Estimates for ideal, clean interfaces

With ML-r2SCAN+rVV10, we obtain for P-62m Pd2Si(0001) on Pm-3m ZrRu(100) a work of separation per unit area of 4.18 J/m2.
With ML-r2SCAN+rVV10, we obtain for Ir3Si(101) (I4/mcm) on top of Ba2PCl(0001) (R-3m) (remark: this method failed a lab check: work of separation) a work of separation per unit area of 0.82 J/m2.
Calculations on TbZn(110) (Pm-3m) on top of MoP2(111) (Cmc2_1) with ML-r2SCAN+rVV10 yield a work of separation per unit area of 2.91 J/m2.
With ML-r2SCAN+rVV10, we obtain for NbO(100) (Pm-3m) on top of SiC(100) (F-43m) (remark: this method failed a lab check: work of separation) a work of separation per unit area of 5.46 J/m2.
With ML-r2SCAN+rVV10, we obtain for ScB2(10-11) (P6/mmm) on top of SiO2(001) (I-42d) (remark: this method failed a lab check: work of separation) a work of separation per unit area of 2.32 J/m2.
With ML-r2SCAN+rVV10, we obtain for Sc2C(01-11) (P-3m1) on top of Ta2Ni(110) (I4/mcm) a work of separation per unit area of 3.5 J/m2.
Calculations on Pnnm PtGe2(110) on Pm-3m Ba3SnO(100) with ML-r2SCAN+rVV10 yield a work of separation per unit area of 1.66 J/m2.
With ML-r2SCAN+rVV10, we obtain for TaMoN(001) (P4/nmm) on top of Pt3Ge(211) (I4/mcm) a work of separation per unit area of 2.35 J/m2.
Calculations on P63/mmc AuSn(10-11) on Cmcm BaPd(010) with ML-r2SCAN+rVV10 yield a work of separation per unit area of 1.77 J/m2.
Calculations on TaB2(10-11) (P6/mmm) on top of Ru(10-11) (P6_3/mmc) with ML-r2SCAN+rVV10 yield a work of separation per unit area of 4.55 J/m2.
With ML-r2SCAN+rVV10, we obtain for Ti5Si4(001) (P4_12_12) on top of AgScO2(01-12) (R-3m) (remark: this method failed a lab check: work of separation) a work of separation per unit area of 2.33 J/m2.
With ML-r2SCAN+rVV10, we obtain for Au(001) bonded to fluorite-structured CeO2(111) (remark: this method failed a lab check: a work of adhesion's change between two substrates) an interface separation energy of 0.82 J/m2.
With ML-r2SCAN+rVV10, we obtain for Zn(0001) (P6_3/mmc) on top of NiTiO3(10-11) (R-3) (remark: this method failed a lab check: work of separation) a work of separation per unit area of 1.07 J/m2.
With ML-r2SCAN+rVV10, we obtain for MoB(001) (I4_1/amd) on top of ZrCoBi(100) (F-43m) (remark: this method failed a lab check: work of separation) a work of separation per unit area of 3.05 J/m2.
With ML-r2SCAN+rVV10, we obtain for TiW(100) (Fd-3m) [bcc (100)] on top of NaI(100) (Fm-3m) (remark: this method failed a lab check: work of separation) a work of separation per unit area of 0.66 J/m2.
Calculations on Pm-3m Fe4N(111) on Pm-3m ThTe(111) with ML-r2SCAN+rVV10 yield a work of separation per unit area of 3.01 J/m2.